Estimated by a model fitted to DFT

ML-predicted r2SCAN+rVV10 run on W (100) (Pm3̄n)/Zr₃Ge (100) (P4₂/n) finished: work of separation = 4.56 J/m2
ML-predicted r2SCAN+rVV10 run on Nb₃Au (110) (Pm3̄n)/TaN (101̄0) (P6̄m2) finished: work of separation = 4.07 J/m2
ML-predicted r2SCAN+rVV10 run on AlB₂ (101̄1) (P6/mmm)/LaCu₂ (101̄1) (P6/mmm) finished: work of separation = 2.37 J/m2
ML-predicted r2SCAN+rVV10 run on interface between Al (001) and Sr-terminated SrVO₃ (001) (remark: this method has passed no lab check, and failed one on pairs that react) finished: work of separation = 0.77 J/m2
ML-predicted r2SCAN+rVV10 run on Ag₂F (011̄1) (P3̄m1)/Ir₃Ge₇ (110) (Im3̄m) finished: work of separation = 1.79 J/m2
ML-predicted r2SCAN+rVV10 run on P63mc ZnO(10-10) on P-3m1 Hf2N2S(0001) finished: work of separation = 1.78 J/m2
ML-predicted r2SCAN+rVV10 run on CrB (111) (Cmcm)/Zr₂Ni (211) (I4/mcm) finished: work of separation = 4.47 J/m2
ML-predicted r2SCAN+rVV10 run on C2/m Al2O3(100) on Pm-3m ScF3(100) finished: work of separation = 0.54 J/m2
ML-predicted r2SCAN+rVV10 run on TaN (101̄0) (P6̄m2)/ZrH₂ (101) (I4/mmm) finished: work of separation = 2.51 J/m2
ML-predicted r2SCAN+rVV10 run on Nb (110) (Im3̄m)/NiMnSb (100) (F4̄3m) finished: work of separation = 3.7 J/m2
ML-predicted r2SCAN+rVV10 run on TaTe₂ (201̄) (C2/m)/ZrGe (001) (Pnma) finished: work of separation = 0.9 J/m2
ML-predicted r2SCAN+rVV10 run on Imm2 Cu2SnTe3(101) on Im-3m Mo(111) finished: work of separation = 2.9 J/m2
ML-predicted r2SCAN+rVV10 run on Pnnm CuSe2(101) on Fm-3m PbS(100) (remark: this method failed a lab check: work of separation) finished: work of separation = 0.49 J/m2
ML-predicted r2SCAN+rVV10 run on interface between Pb (001) and AlN (112̄0) (remark: this method failed its lab check) finished: work of separation = 0.68 J/m2
ML-predicted r2SCAN+rVV10 run on HoTl (110) (Pm3̄m)/HfSi (110) (Pnma) finished: work of separation = 2.42 J/m2
ML-predicted r2SCAN+rVV10 run on CuI (101̄0) (P6₃mc)/InP (111)B (F4̄3m) finished: work of separation = 0.52 J/m2
ML-predicted r2SCAN+rVV10 run on Pm-3m ScAl3(111) on Fm-3m ThSe(100) finished: work of separation = 1.51 J/m2
ML-predicted r2SCAN+rVV10 run on interface between Fe (110) and MoN-terminated MoN (112̄0) (remark: this method has passed no lab check, and failed one on pairs that react) finished: work of separation = 3.8 J/m2
ML-predicted r2SCAN+rVV10 run on Fm-3m Ir(110) on Pm-3m BaSnO3(110) (remark: this method failed a lab check: work of separation) finished: work of separation = 2.28 J/m2
ML-predicted r2SCAN+rVV10 run on ThN (100) (Fm3̄m)/KF (100) (Fm3̄m) (remark: this method failed a lab check: work of separation) finished: work of separation = 1.07 J/m2
ML-predicted r2SCAN+rVV10 run on Ta₃N₅ (001) (Cmcm)/ZnAs (001) (Pbca) finished: work of separation = 1.33 J/m2
ML-predicted r2SCAN+rVV10 run on Rh (111) (Fm3̄m)/Cs₂PbCl₆ (111) (Fm3̄m) (remark: this method failed a lab check: work of separation) finished: work of separation = 1.6 J/m2
ML-predicted r2SCAN+rVV10 run on IrGe₄ (0001) (P3₁21)/YGe (001) (Cmcm) finished: work of separation = 2.02 J/m2
ML-predicted r2SCAN+rVV10 run on In (101) (I4/mmm)/Ti₃Al (0001) (P6₃/mmc) finished: work of separation = 2.53 J/m2